{"formula": "InCd2AgS4", "sg": "Pmn21", "case": "silver vacancy, at the allowed chemical potentials that minimize its formation energy", "xc": "ML-r2SCAN with HSE06 band edges", "remark": "further charges may be stable", "ΔHf (EF = E_VBM + Eg/2) [eV]": 0.75}
{"formula": "IrYbNaH6", "sg": "F-43m", "case": "sodium vacancy, at the allowed chemical potentials that minimize its formation energy", "xc": "ML-r2SCAN with HSE06 band edges", "remark": "further charges may be stable", "ΔHf (EF = E_VBM + Eg/2) [eV]": 0.56}
{"formula": "Mo3Sr2Se8", "sg": "P63mc", "case": "niobium on the molybdenum site", "xc": "an ML model of the study of a defect (r2SCAN, against HSE06's band edges)", "remark": "further charges may be stable", "mid-gap defect formation energy in the most favourable chemical-potential limit [eV]": 0.53}
{"formula": "ordered AgGaSe1.5S0.5", "sg": "C2", "case": "manganese on the gallium site", "xc": "an ML model of the study of a defect (r2SCAN, against HSE06's band edges)", "remark": "further charges may be stable", "mid-gap defect formation energy in the most favourable chemical-potential limit [eV]": 0.27}
{"formula": "La2BeO4", "sg": "P21/c", "case": "La on Be's site, in the growth that favours it most", "xc": "ML-r2SCAN with HSE06 band edges", "remark": "further charges may be stable", "ΔHf (EF = E_VBM + Eg/2) [eV]": 1.55}
{"formula": "Bi2CaMn2", "sg": "Cmc21", "case": "calcium antisite on the manganese site, at the allowed chemical potentials that minimize its formation energy", "xc": "ML-r2SCAN+rVV10 with HSE06 band edges", "remark": "further charges may be stable", "ΔHf (EF = E_VBM + Eg/2) [eV]": 0.75}
{"formula": "V2PaRbO7", "sg": "P4/mmm", "case": "protactinium antisite on the rubidium site, at the allowed chemical potentials that minimize its formation energy", "xc": "ML-r2SCAN with HSE06 band edges", "remark": "further charges may be stable", "ΔHf (EF = E_VBM + Eg/2) [eV]": 2.52}
{"formula": "Mg2SiO4", "sg": "Cmc21", "case": "samarium on the magnesium site, at the allowed chemical potentials that minimize its formation energy", "xc": "ML-r2SCAN with HSE06 band edges", "remark": "further charges may be stable", "ΔHf (EF = E_VBM + Eg/2) [eV]": 1.57}
{"formula": "NaSbOF4", "sg": "C2/c", "case": "oxygen antisite on the fluorine site, at the allowed chemical potentials that minimize its formation energy", "xc": "ML-r2SCAN+rVV10 with HSE06 band edges", "remark": "further charges may be stable", "ΔHf (EF = E_VBM + Eg/2) [eV]": 1.82}
{"formula": "AgVF3·H2F", "sg": "Pnma", "case": "fluorine vacancy, at the allowed chemical potentials that minimize its formation energy", "xc": "ML-r2SCAN+rVV10 with HSE06 band edges", "remark": "further charges may be stable", "ΔHf (EF = E_VBM + Eg/2) [eV]": 1.99}
{"formula": "InBiBa2Se5", "sg": "Cmc21", "case": "hydrogen in an interstitial position, at the allowed chemical potentials that minimize its formation energy", "xc": "ML-r2SCAN+rVV10 with HSE06 band edges", "remark": "further charges may be stable", "ΔHf (EF = E_VBM + Eg/2) [eV]": 1.32}
{"formula": "TiCoRbS3", "sg": "P21/m", "case": "rubidium antisite on the sulfur site, at the allowed chemical potentials that minimize its formation energy", "xc": "ML-r2SCAN+rVV10 with HSE06 band edges", "remark": "further charges may be stable", "ΔHf (EF = E_VBM + Eg/2) [eV]": 3.38}
{"formula": "LiBe2AlSe4", "sg": "I-42m", "case": "Se vacancy, in the growth that favours it most", "xc": "ML-r2SCAN+rVV10 with HSE06 band edges", "remark": "further charges may be stable", "ΔHf (EF = E_VBM + Eg/2) [eV]": 2.42}
{"formula": "SiC", "sg": "P63mc", "case": "B on C's site", "xc": "an ML model of the study of a defect (r2SCAN+rVV10, against HSE06's band edges)", "remark": "further charges may be stable", "mid-gap defect formation energy in the most favourable chemical-potential limit [eV]": 1.44}
{"formula": "HfAl4O8", "sg": "C2/m", "case": "hafnium self-interstitial, at the allowed chemical potentials that minimize its formation energy", "xc": "ML-r2SCAN with HSE06 band edges", "remark": "further charges may be stable", "ΔHf (EF = E_VBM + Eg/2) [eV]": -0.72}
{"formula": "TaAlO4", "sg": "C2/m", "case": "tantalum vacancy, at the allowed chemical potentials that minimize its formation energy", "xc": "ML-r2SCAN with HSE06 band edges", "remark": "further charges may be stable", "ΔHf (EF = E_VBM + Eg/2) [eV]": 6.45}
{"formula": "Mo3WSc17O36", "sg": "P1", "case": "silicon on the scandium site, at the allowed chemical potentials that minimize its formation energy", "xc": "ML-r2SCAN with HSE06 band edges", "remark": "further charges may be stable", "ΔHf (EF = E_VBM + Eg/2) [eV]": 0.79}
{"formula": "AlIn2Zn4Li3S10", "sg": "P1", "case": "antimony on the sulfur site", "xc": "an ML model of the study of a defect (r2SCAN+rVV10, against HSE06's band edges, with one trapped carrier's self-interaction removed)", "remark": "further charges may be stable", "mid-gap defect formation energy in the most favourable chemical-potential limit [eV]": 1.81}
{"formula": "InNaP", "sg": "C2/m", "case": "praseodymium on the sodium site, at the allowed chemical potentials that minimize its formation energy", "xc": "ML-r2SCAN with HSE06 band edges", "remark": "further charges may be stable", "ΔHf (EF = E_VBM + Eg/2) [eV]": 1.21}
{"formula": "BN", "sg": "F-43m", "case": "phosphorus on the boron site", "xc": "an ML model of the study of a defect (r2SCAN, against HSE06's band edges)", "remark": "further charges may be stable", "mid-gap defect formation energy in the most favourable chemical-potential limit [eV]": 4.69}
{"formula": "Bi3AsTe6", "sg": "P21/m", "case": "bismuth self-interstitial, at the allowed chemical potentials that minimize its formation energy", "xc": "ML-r2SCAN+rVV10 with HSE06 band edges", "remark": "further charges may be stable", "ΔHf (EF = E_VBM + Eg/2) [eV]": 1.16}
{"formula": "YOF", "sg": "P4/nmm", "case": "interstitial H, in the growth that favours it most", "xc": "ML-r2SCAN with HSE06 band edges", "remark": "further charges may be stable", "ΔHf (EF = E_VBM + Eg/2) [eV]": 1.84}
{"formula": "ordered Cd0.75Zn0.25Te", "sg": "I-42m", "case": "thulium on the cadmium site", "xc": "an ML model of the study of a defect (r2SCAN+rVV10, against HSE06's band edges)", "remark": "further charges may be stable", "mid-gap defect formation energy in the most favourable chemical-potential limit [eV]": 0.97}
{"formula": "CsKBeSnO4", "sg": "I-4", "case": "O vacancy, in the growth that favours it most", "xc": "ML-r2SCAN+rVV10 with HSE06 band edges", "remark": "further charges may be stable", "ΔHf (EF = E_VBM + Eg/2) [eV]": 0.76}
{"formula": "BaGeMoO6", "sg": "P-6c2", "case": "oxygen vacancy, at the allowed chemical potentials that minimize its formation energy", "xc": "ML-r2SCAN with HSE06 band edges", "remark": "further charges may be stable", "ΔHf (EF = E_VBM + Eg/2) [eV]": -0.83}
{"formula": "Co2SrO4", "sg": "Pnma", "case": "oxygen vacancy, at the allowed chemical potentials that minimize its formation energy", "xc": "ML-r2SCAN with HSE06 band edges", "remark": "further charges may be stable", "ΔHf (EF = E_VBM + Eg/2) [eV]": 2.14}
{"formula": "ordered MgSn0.5Ge0.5P2", "sg": "P21/c", "case": "iridium on the tin site, at the allowed chemical potentials that minimize its formation energy", "xc": "ML-r2SCAN with HSE06 band edges", "remark": "further charges may be stable", "ΔHf (EF = E_VBM + Eg/2) [eV]": 3.38}
{"formula": "YCuO2", "sg": "P63/mmc", "case": "Fe on Y's site, in the growth that favours it most", "xc": "ML-r2SCAN with HSE06 band edges", "remark": "further charges may be stable", "ΔHf (EF = E_VBM + Eg/2) [eV]": 1.28}
{"formula": "AlP", "sg": "F-43m", "case": "iron on the aluminum site", "xc": "an ML model of the study of a defect (r2SCAN, against HSE06's band edges)", "remark": "further charges may be stable", "mid-gap defect formation energy in the most favourable chemical-potential limit [eV]": 1.55}
{"formula": "Mg2Si2As3P", "sg": "C2", "case": "Zn on Si's site", "xc": "an ML model of the study of a defect (r2SCAN, against HSE06's band edges)", "remark": "further charges may be stable", "mid-gap defect formation energy in the most favourable chemical-potential limit [eV]": 1.52}
{"formula": "PrCd3P3", "sg": "P63/mmc", "case": "Zr on Pr's site, in the growth that favours it most", "xc": "ML-r2SCAN with HSE06 band edges", "remark": "further charges may be stable", "ΔHf (EF = E_VBM + Eg/2) [eV]": 1.04}